Estimates for ideal, clean interfaces

Q: What does ML-predicted r2SCAN+rVV10 give for R-3c AlF3(10-14) on Pmc21 ScAlN2(010) [wurtzite (10-10)]?
A: The ideal work of separation (W_sep) is 2.49 J/m^2.

Q: What does ML-predicted r2SCAN+rVV10 give for Fm-3m KF(100) on I41/a CaWO4(001)?
A: The ideal work of separation (W_sep) is 0.6 J/m^2.